Surrogate-model predictions

monoclinic indium gallium zinc oxide (P2/m, No. 10), defect pair of a Zr atom occupying a Zn lattice site and a Sb atom occupying a Zn lattice site, alloy in an ordered configuration | ML-hybrid DFT (HSE06) | binding energy E$_b$ (Fermi level at the conduction band minimum, positive means attraction): -0.19 eV
orthorhombic hafnium dioxide (Pca2$_1$, No. 29), defect pair of a Re atom occupying a Hf lattice site and a Br atom occupying an O lattice site | ML-hybrid DFT (HSE06) | binding energy E$_b$ ((Br$_\text{O}$–Re$_\text{Hf}$)$^{-5}$ formed from Br$_\text{O}^{-1}$ + Re$_\text{Hf}^{-4}$, positive means attraction): 1.03 eV
4H-carborundum (P6$_3$mc, No. 186), defect pair of a Te atom occupying a Si lattice site and a Te atom occupying a Si lattice site | ML-hybrid DFT (HSE06) | binding energy E$_b$ (neutral defects, positive means attraction): 0.42 eV
hafnon (hafnium(IV) silicate), defect pair of a C interstitial defect and a Lu atom occupying a Hf lattice site | ML-estimated hybrid DFT (HSE06) (remark: shallow levels aren't counted) | (−1/0) thermodynamic transition level below the conduction band edge: 3.35 eV